{"formula": "Gd8Ti4O19", "sg": "P-1", "xc": "ML-DFT (r2SCAN)", "electron effective mass [m_0]": 9.0}
{"formula": "sodium dysprosium bismuth oxide Na₂DyBiO₄", "sg": "#2", "xc": "ML-r2SCAN+rVV10", "electron effective mass [m_0]": 0.71}
{"formula": "AgNpF6", "sg": "R-3", "xc": "ML-DFT (r2SCAN)", "electron effective mass [m_0]": 22.6}
{"formula": "CH₇F₅N₄Zr", "sg": "#62", "xc": "ML-r2SCAN+rVV10", "electron effective mass [m_0]": 13.5}